Learned estimates of DFT results for materials that may not exist (not simulated directly).

Zr<sub>3</sub>Pt<sub>4</sub> (space group R-3, no. 148) was studied in ML-DFT-r2SCAN, where its interband ε2 (0.75 eV) equals 58.
La<sub>2</sub>CuIn<sub>8</sub> (space group P4/mmm, no. 123) was studied in ML-DFT-r2SCAN, where its interband ε2 (0.75 eV) equals 64.
Th<sub>2</sub>Mn<sub>2</sub>C<sub>3</sub> (space group C2/m, no. 12) was studied in ML-DFT-r2SCAN, where its interband ε2 (0.75 eV) equals 32.
Within ML-DFT-r2SCAN, Ba3In4Ga14Ge6 (space group C2/m) is found to have an interband ε2 (0.75 eV) of 73.
Mg<sub>3</sub>CuSc<sub>3</sub> (space group C2/m, no. 12) was studied in ML-DFT-r2SCAN, where its interband ε2 (0.75 eV) equals 54.
Within ML-DFT-r2SCAN, Zr<sub>8</sub>C<sub>3</sub>Sb<sub>2</sub>N<sub>3</sub> (space group P-3m1, no. 164) is found to have an interband ε2 (0.75 eV) of 57.
La<sub>2</sub>Cu<sub>4</sub>GeSi (space group Amm2, no. 38) was studied in ML-DFT-r2SCAN, where its interband ε2 (0.75 eV) equals 36.
Within ML-DFT-r2SCAN, TiZnSiSc (space group Pmmm, no. 47) is found to have an interband ε2 (0.75 eV) of 35.
HfMg<sub>3</sub>AgAu<sub>6</sub> (space group P-1, no. 2) was studied in ML-DFT-r2SCAN, where its interband ε2 (0.75 eV) equals 66.
SrBaMgIn (space group F-43m, no. 216) was studied in ML-DFT-r2SCAN, where its interband ε2 (0.75 eV) equals 30.
EuNiAs<sub>2</sub> (space group Cmcm, no. 63) was studied in ML-DFT-r2SCAN, where its interband ε2 (0.75 eV) equals 46.
Zn<sub>4</sub>Pd<sub>3</sub>Pt<sub>3</sub>Au (space group C2/m, no. 12) was studied in ML-DFT-r2SCAN, where its interband ε2 (0.75 eV) equals 37.
La3IrZr2 (space group C2/m) was studied in ML-DFT-r2SCAN, where its interband ε2 (0.75 eV) equals 58.
Within ML-DFT-r2SCAN, TiIrPdAl (space group F-43m, no. 216) is found to have an interband ε2 (0.75 eV) of 45.
Ba2SrCa16Al3Ga2 (space group P4/mmm) was studied in ML-DFT-r2SCAN, where its interband ε2 (0.75 eV) equals 41.
Fr<sub>2</sub>P (space group Cmce, no. 64) was studied in ML-r2SCAN+rVV10, where its interband ε2 (0.75 eV) equals 1.9.